Crystal; Space group; Case; Functional; Remark; Result
Sc4ZrN5; I4/m; neutral N vacancy, N-rich limit; ML-r2SCAN+rVV10; -; formation energy 4.5 eV
Ba14Sn3As12; R3; -; ML-r2SCAN+rVV10; -; mean electron effective mass 4 electron masses
Ra2MnO3; C2/c; neutral Mn vacancy, Mn-rich limit; ML-r2SCAN+U; -; formation energy 3.0 eV
BaMgTe2; Pnma; La on Ba's site; ML-r2SCAN+rVV10 with HSE06 band edges; further charges may be stable; transition level above valence band (+1/0) 1.9 eV
YScGe4CN6; P63mc; -; ML-hybrid DFT (HSE06); -; electronic permittivity 5.9
SiO2/HfO2 (amorphous, oxide dipole layer with Ce/Ca = 75/25); -; -; ML-DFT (r2SCAN); "a learned potential made the glass; this method failed a lab check; the HfO2 is largely crystalline"; threshold shift -0.55 V
R-3 Pd20Te7(11-20) on P63/mmc Sn(10-11); -; -; ML-r2SCAN+rVV10; this method failed a lab check; work of separation 2.1 J/m²
KSbO3; Immm; -; ML-hybrid DFT (HSE06); -; predicted band gap 3.4 eV